Pm-3m PdCu3(100) on P42/mnm ZnSb2O6(100) was studied in ML-r2SCAN+rVV10 with HSE06 band edges (remark: this method failed a lab check), where its hole injection barrier equals 3.0 eV. Within ML-r2SCAN shifted to the HSE06 gap, ordered Hg0.5Zn0.5F2 (space group C2/c) is found to have a refractive index n (λ → ∞) of 1.6.